Within ML-r2SCAN, Ta2Si(111) surface [No. 70] is found to have a surface energy per unit area of 2.7 J m-2.
CdCl2(101) surface [No. 136] (from the bulk band edges) was studied in ML-r²SCAN+rVV10, where its ionisation energy equals 7.9 eV.